Approximate values from a learned model

crystal & space group & method & bulk modulus [GPa] \\
\hline
LaLu$_{3}$Pt$_{2}$ & P4/mmm, #123 & ML-r²SCAN & 72 \\